* zirconia with a crystalline NiW metal gate: ML-r²SCAN (remark: a learned potential made the glass; this method failed a lab check) effective work function 4.06 eV
* alumina with a Hf$_3$Ni metal gate, interfacial oxygen 7 nm⁻²: ML-r²SCAN (remark: a learned potential made the glass; this method failed a lab check) effective work function 3.49 eV
* alumina with a largely disordered Tl$_3$Ni metal gate, interfacial oxygen 4.5 nm⁻²: ML-r²SCAN (remark: a learned potential made the glass; this method failed a lab check) effective work function 4.75 eV
* zirconia with a Ti$_3$Nb metal gate: ML-r²SCAN (remark: a learned potential made the glass; this method failed a lab check) effective work function 3.78 eV
* silica with a W$_3$Au metal gate: ML-r²SCAN (remark: a learned potential made the glass; this method failed a lab check) effective work function 4.35 eV
* alumina with a crystalline zirconium carbide metal gate: ML-r²SCAN (remark: a learned potential made the glass; this method failed a lab check) effective work function 4.32 eV
* alumina with a largely disordered RuW metal gate: ML-r²SCAN (remark: a learned potential made the glass; this method failed a lab check) effective work function 4.40 eV
* alumina with a crystalline MoTiC$_2$ metal gate: ML-r²SCAN (remark: a learned potential made the glass; this method failed a lab check) effective work function 4.17 eV
* crystalline Sn3MoN4 on amorphous ZrO2: ML-r²SCAN (remark: a learned potential made the glass; this method failed a lab check) effective work function 4.08 eV
* crystalline PtW on amorphous Al2O3: ML-r²SCAN (remark: a learned potential made the glass; this method failed a lab check) effective work function 4.87 eV
* largely disordered Sr on amorphous Al2O3: ML-r²SCAN (remark: a learned potential made the glass; this method failed a lab check) effective work function 3.17 eV
* silica with a largely disordered Zn$_3$Nb metal gate: ML-r²SCAN (remark: a learned potential made the glass; this method failed a lab check) effective work function 3.99 eV
* crystalline MoTiN2 on amorphous HfO2: ML-r²SCAN (remark: a learned potential made the glass; this method failed a lab check) effective work function 3.83 eV
* crystalline W3ZrC4 on amorphous HfO2 with 4.5 O/nm² between them: ML-r²SCAN (remark: a learned potential made the glass; this method failed a lab check) effective work function 4.06 eV
* hafnium oxide with an AlBe metal gate: ML-r²SCAN (remark: a learned potential made the glass; this method failed a lab check) effective work function 3.46 eV
* hafnium oxide with a largely disordered Zn$_3$Pt metal gate: ML-r²SCAN (remark: a learned potential made the glass; this method failed a lab check) effective work function 4.01 eV
* alumina with a crystalline Hf$_3$WN$_4$ metal gate, interfacial oxygen 2 nm⁻²: ML-r²SCAN (remark: a learned potential made the glass; this method failed a lab check) effective work function 4.03 eV
* hafnium oxide with an Ir$_3$Y metal gate: ML-r²SCAN (remark: a learned potential made the glass; this method failed a lab check) effective work function 3.95 eV
* zirconia with a crystalline Re$_3$Ti metal gate, interfacial oxygen 7 nm⁻²: ML-r²SCAN (remark: a learned potential made the glass; this method failed a lab check) effective work function 4.33 eV
* hafnium oxide with a crystalline SiNb metal gate: ML-r²SCAN (remark: a learned potential made the glass; this method failed a lab check) effective work function 3.97 eV
* BaMg on amorphous HfO2: ML-r²SCAN (remark: a learned potential made the glass; this method failed a lab check) effective work function 3.22 eV
* silica with a crystalline Ti$_3$Au metal gate: ML-r²SCAN (remark: a learned potential made the glass; this method failed a lab check) effective work function 3.88 eV
* zirconia with a crystalline Ni$_3$Ti metal gate, interfacial oxygen 2 nm⁻²: ML-r²SCAN (remark: a learned potential made the glass; this method failed a lab check) effective work function 3.99 eV
* hafnium silicate with a SbSr metal gate: ML-r²SCAN (remark: a learned potential made the glass; this method failed a lab check) effective work function 3.74 eV